Estimated by a model fitted to DFT

Zn2SnO4(001) [spinel (100)] grown on RbCaF3(100) by estimated r2SCAN+rVV10 -> work of separation per unit area 1.3 J m-2